Estimated by a model fitted to DFT

* corundum (aluminium oxide), substitutional B on the Al site adjacent to interstitial H: estimated DFT-HSE06 (remark: shallow levels aren't counted) E(2+/+) - E_VBM 0.19 eV